Ga2HfS5 [Pnma] was studied in ML-DFT (r2SCAN), where its m$_e$* equals 0.8 mₑ.

Within ML-DFT (r2SCAN), a V/In$_2$AsP(001) stack is found to have an interfacial energy per unit area (γ$_{int}$) of -0.3 J/m2.

Within ML-r2SCAN with HSE06 band edges, an ErAu$_2$/Si(100) stack, with Zr segregated at the interface (remark: this method failed a lab check; 4f levels left out) is found to have an electron barrier height of 0.3 eV.

InSmSb$_2$ [C222$_1$] was studied in ML-r2SCAN+rVV10, where its shear elastic modulus equals 37 GPa.

Within ML-DFT (r2SCAN), CuYScTe$_2$Se [Cmcm] is found to have a K$_0$ of 60 GPa.

Within ML-DFT (r2SCAN), Co4Si16Rh15Au5 [Amm2] is found to have a plasma frequency ω$_p$ of 2.9 eV.

Within ML-r2SCAN+rVV10, BeZr$_2$GeTe [Pmmn] is found to have a shear elastic modulus of 71 GPa.

AgH14C6N15O10 [P42/nnm] was studied in ML-r2SCAN+rVV10, where its hole mass equals 11 mₑ.

The (511) surface of Rh3Cu2 [Cmmm] was studied in ML-DFT (r2SCAN), where its E$_{vac}$ − E$_F$ equals 5.0 eV.

Si$_{0.914}$C$_{0.086}$:H glass (19 at.% H, 2.579 g/cm3) was studied in ML-r2SCAN+rVV10 (remark: a learned potential made the glass), where its per-atom formation energy equals 0.3 eV atom⁻¹.

Mg$_6$LiB$_2$ [P-6m2] was studied in ML-DFT (r2SCAN), where its plasma frequency ω$_p$ equals 5.1 eV.

orthorhombic AlInN$_2$(010) [wurtzite (10-10)] covered by cubic Th(111), coincidence cell 3 was studied in ML-r2SCAN+rVV10 (remark: this method failed a lab check), where its work of separation per unit area equals 3.1 J/m2.